Calculated results with some random noise added

Q: What does approximate HSE06 give for the complex formed by the Na interstitial and Al substituting for Si in alpha-quartz silica (space group P3_221)?
A: The transition level above valence band (+1/0) is 0.66 eV.

Q: What does approximate HSE06 give for the complex formed by Hf substituting for Al and C substituting for N in wurtzite aluminum nitride (space group P6_3mc)?
A: The transition level above valence band (+3/+1) is -0.1 eV.

Task: estimate the approximate HSE06 result for the complex formed by a missing Zn atom and In substituting for Zn in B4 zinc oxide.
Answer: transition level above valence band (+1/0) 0.32 eV

Task: estimate the approximate HSE06 result for the complex formed by the N self-interstitial and Mn substituting for Ga in wurtzite gallium nitride (space group P6_3mc).
Answer: transition level above valence band (+1/0) 0.87 eV

Task: estimate the approximate HSE06 result for the complex formed by Y substituting for Hf and S substituting for O in monoclinic hafnium oxide (space group P2_1/c) (remark: the host may rearrange around S_O–Y_Hf(+5); S_O–Y_Hf(+5) may not be converged; a level of S_O–Y_Hf may be missing).
Answer: transition level above valence band (+5/+3) 1.44 eV

Q: What does approximate HSE06 give for the complex formed by N substituting for O and Al substituting for Zr in monoclinic zirconia (remark: Al_Zr–N_O(+4) has rearranged away from the named sites)?
A: The transition level above valence band (+4/+3) is 1.29 eV.

Q: What does approximate HSE06 give for the complex formed by a missing In atom and Te substituting for As in CuAu-I ordered InGaAs2 (space group P-4m2) (ordered mixed crystal)?
A: The transition level above valence band (0/-1) is -0.04 eV.

Q: What does approximate HSE06 give for Sr on Hf's site next to W on Hf's site in HfZrO4 (space group Pc) (an ordered alloy) (remark: the host may rearrange around Sr_Hf–W_Hf(+3); the host may rearrange around Sr_Hf–W_Hf(+2))?
A: The transition level above valence band (+3/+2) is 0.02 eV.

Task: estimate the approximate HSE06 result for the complex formed by N substituting for O and Al substituting for Sc in C-type scandium oxide.
Answer: transition level above valence band (0/-1) 2.5 eV

Task: estimate the approximate HSE06 result for the complex formed by a missing Si atom and Sc substituting for Si in 4H-silicon carbide (space group P6_3mc) (remark: Sc_Si–v_Si(-2) can rearrange into a lower defect; Sc_Si–v_Si(-3) can rearrange into a lower defect; Sc_Si–v_Si can rearrange into a lower defect).
Answer: transition level above valence band (-2/-3) 2.27 eV

Q: What does approximate HSE06 give for an oxygen divacancy in Cu2O (cuprous oxide) (space group Pn-3m)?
A: The transition level above valence band (0/-1) is 2.17 eV.

Task: estimate the approximate HSE06 result for the complex formed by a missing N atom and C substituting for N in h-boron nitride (remark: C_N–v_N(+2) has rearranged away from the named sites).
Answer: transition level above valence band (+2/+1) 0.09 eV

Q: What does approximate HSE06 give for the complex formed by a missing O atom and N substituting for O in InGaZnO4 (IGZO) (space group P2/m) (ordered mixed crystal) (remark: the host may rearrange around N_O–v_O(+7); N_O–v_O(+7) may not be converged; N_O–v_O(+6) may not be converged)?
A: The transition level above valence band (+7/+6) is 0.3 eV.

Q: What does approximate HSE06 give for the complex formed by substitutional O and substitutional Ge in diamond (carbon)?
A: The transition level above valence band (0/-1) is 3.59 eV.

Task: estimate the approximate HSE06 result for a vacancy of Ga next to interstitial H in β-Ga2O3 (space group C2/m) (remark: v_Ga–H_i(+2) can rearrange into a lower defect; the host may rearrange around v_Ga–H_i(+2); the host may rearrange around v_Ga–H_i(+1); v_Ga–H_i can rearrange into a lower defect).
Answer: transition level above valence band (+2/+1) 0.53 eV

Q: What does approximate HSE06 give for the complex formed by a missing Al atom and N substituting for O in theta-alumina (remark: N_O–v_Al(-3) may not be converged; N_O–v_Al can rearrange into a lower defect)?
A: The transition level above valence band (-2/-3) is 3.35 eV.